# Machine-learning estimates

According to ML-r²SCAN+rVV10 with HSE06 band edges, ditungsten carbide (101) (Pbcn) on copper aluminum diselenide (101) (I4̄2d) (remark: this method failed a lab check) has a Schottky barrier to the conduction band of 1.18 eV.

At the ML-r²SCAN with HSE06 band edges level, indium arsenide (110) with a ZrRu₂ overlayer (remark: this method failed a lab check) shows a Schottky barrier to the conduction band of -0.50 eV.

At the ML-r²SCAN level, MoMn2Co (Fm-3m) shows a predicted band-gap energy of 0.00 eV.

At the ML-r²SCAN+rVV10 level, MgSe₂ (110) (Pa3̄) grown on antimony telluride (0001) (R3̄m) (remark: this method failed a lab check) shows a work of separation (WoS) of 0.32 J/m².

At the ML-r²SCAN+rVV10 level, ordered Hf₀.₅Zr₀.₅O₂ (123) (I4₁/a) shows an ionization potential of 7.30 eV.

According to ML-r²SCAN+rVV10 with HSE06 band edges, the zinc hexafluorostannate (011̄2) (R3̄)/Ca₃PN (100) (Pm3̄m) interface has a valence band step from Ca₃PN to ZnSnF₆ of -5.62 eV.

At the ML-r²SCAN level, the a-SiO₂/a-HfO₂ heterostructure with a ternary oxide interlayer of 75 cation% Te and 25 cation% W (remark: a learned potential made the glass; this method failed a lab check; the HfO2 is largely crystalline) shows a ΔV_th of -0.840 V.

At the ML-r²SCAN level, HfZrTiMo3 (P-6m2) shows a Drude plasma energy ħΩ_p of 4.22 eV.

At the ML-r²SCAN+rVV10 level, bilayer Ti₂PS₂ (remark: this method failed a lab check) shows a reversible work of separation per unit interface area of 0.371 J/m².

According to ML-r²SCAN, CaAg₃In₂ intermetallic (C2/m) has an intraband plasma energy at the r2SCAN level of 4.49 eV.

According to ML-HSE06+SOC, an In₀.₅Ga₀.₅As₀.₀₆₂₅Sb₀.₉₃₇₅/indium arsenide heterostructure on In₀.₁₂₅Al₀.₈₇₅Sb(001) (remark: this method failed a lab check) has a valence band step from InAs to In₀.₅Ga₀.₅As₀.₀₆₂₅Sb₀.₉₃₇₅ of 0.52 eV.

According to ML-r²SCAN, TiNi on InGaP2(110) has an interfacial energy σ of -0.32 J/m².